Estimates, from a fitted model

For each compound: ML-estimated elastic constant C33 [GPa]; ML-estimated bulk modulus [GPa]; ML-estimated Debye temperature [K]
Os₃Rb: 120 96 201
Ce2MgSe4: 88 57 229
Au₂Ta: 367 194 240
LiNF₄: 25.6 12.8 258
FeVAl₂O₇: 224 123 615
Ga0.1Mn0.9F4: 47.7 21.6 302
ZnSi₂: 152 80 452
Mg₀.₉₇Mn₀.₀₃O₂H₂: 48.9 41.1 572
Cu₄As₄BiClO₁₅: 118 64 348
GaAsTe₄ (P3₁21): 45.7 23.0 167
LaSrIF₄: 55 45.4 251
ScNiAl: 137 111 407
In₄Tl₉LiTe₁₁: 51 21.7 123
Ga₂AlN₃: 380 203 695
CdAg₂: 107 88 199
Ca0.05Ba0.95BrF: 54 42.7 224